At the ML-r2SCAN meta-GGA level, monoclinic Ca8NiZn2 (C2/m) shows a Drude plasma energy ħΩ_p of 2.62 eV.
According to ML-r2SCAN meta-GGA, a dilute solid solution of tin in hexagonal Pt (P63/mmc) has an impurity solution energy relative to its pure element of -1.33 eV.
At the ML-HSE06 with spin–orbit coupling level, the InGaAs (56.25% In)/InAlP (62.5% In) interface, pseudomorphic on In0.375Ga0.625As(001) (remark: this method failed a lab check) shows a CBM of In0.625Al0.375P relative to In0.5625Ga0.4375As of 0.80 eV.
At the ML-r2SCAN meta-GGA level, cubic Bi2(CO3)3 (I213) shows an effective mass of electrons of 2.01 m₀.